Surrogate-model predictions

When B on Si's site next to a vacancy of Si in low quartz (SiO2) is calculated with ML-HSE06 (remark: shallow levels aren't counted), the transition level below conduction band (+1/0) is 7.08 eV.
When Au on C's site next to B on C's site in 4H-SiC is calculated with ML-estimated HSE06 (remark: shallow levels aren't counted), the -1/-2 transition level relative to the CBM (downward) is 1.14 eV.